Read every value below as a machine-learned estimate of what the stated method would give, not as a calculation or measurement. Some random noise has been added.

For a pair of adjacent defects in BeO comprising a single Sb atom replacing Be and an extra W atom between lattice sites (remark: all defects neutral), the ML-estimated HSE06 defect-defect binding energy is 0.4 eV.
Modelling tetragonal SrTiO3 with substitutional Mo on the Ti site sitting right next to a single Co atom replacing Sr with ML-estimated HSE06, one finds that the neutral-pair binding energy is about 2.98 eV.
The ML-estimated HSE06 result for the binding energy (cost of moving the two defects far apart, all species neutral) of one F atom in place of a host S atom and one Nb atom adsorbed on the sheet in adjacent positions in the monolayer MoS2 lattice is 3.0 eV.
With the ML-estimated HSE06 functional, the defect-pair binding energy (all species neutral, positive for attraction) for the nearest-neighbour pair of a single Co atom replacing Ga and a single W atom replacing Ga in GaSb works out to about 0.49 eV.
The entry for a single O interstitial with S occupying one O site as its nearest neighbour in ZrO2 (P21/c) records the ML-estimated HSE06 defect binding energy (pair and separate parts all uncharged, positive means bound) as 1.1 eV.
Property: pair binding energy; system: hafnon, HfSiO4 with an interstitial Zn atom sitting right next to the Be_Hf substitutional defect (remark: all defects neutral); ML-estimated HSE06 value: about 8.7 eV.
The ML-estimated HSE06 prediction for the neutral-state binding energy of Nb on the Te sublattice in the first coordination shell of a vacancy on the Te sublattice in monolayer MoTe2 is 0.45 eV.
With the ML-estimated HSE06 functional, the defect-pair binding energy for the nearest-neighbour configuration of Te at a site normally held by As and a single Co atom replacing Al in zinc-blende AlAs (remark: all defects neutral) works out to 0.69 eV.
